Approximate values from a learned model for real and hypothetical materials:

We ran ML-r²SCAN+rVV10 on C$_{10}$H$_{19}$Cl$_2$N$_5$O$_2$ [P2$_1$, no. 4] and found that its energy of formation is -0.3 eV/atom.
When EuMg3Sb3 [P63/mmc] is calculated with ML-HSEsol, the estimated band gap is 0.5 eV.
When V$_{O}$ in lanthanum zirconate pyrochlore is calculated with ML-DD-RSH-CAM (remark: further charges may be stable), the transition level above valence band (+1/0) is 5.2 eV.
When KNa2CrH6 [P21/c] is calculated with ML-DFT-HSE06, the estimated band gap is 4.6 eV.
We ran ML-r²SCAN+rVV10 on TlB$_2$Br$_3$ [Cmcm, no. 63] and found that its mean electron mass is 0.5 m_e.
When monolayer SnSe on Mg(0001) is calculated with ML-r²SCAN+rVV10 with HSE06 band edges (remark: this method failed a lab check), the electron barrier is 0.5 eV.
When monolayer WSi2N4 on Sb(01-12) is calculated with ML-r²SCAN+rVV10, the unrelaxed work of separation is 0.3 J/m².
We ran an ML model of a dielectric-dependent hybrid+SOC on β-Al1.25Ga0.75O3/β-Al0.5In0.25Ga1.25O3 on β-In0.25Ga1.75O3(010) (remark: this method failed a lab check) and found that its electron barrier from the first layer into the second is -1.0 eV.